Machine-learning estimates, not calculations

Fm-3m ThP(100) on a Fm-3m NbC(100) substrate was studied in surrogate r²SCAN+rVV10, where its work of separation equals 1.4 J/m².

Within surrogate r²SCAN+rVV10, C2/m Gd3BiO3(100) on a F-43m GaP(100) substrate is found to have a work of separation of 1.11 J/m².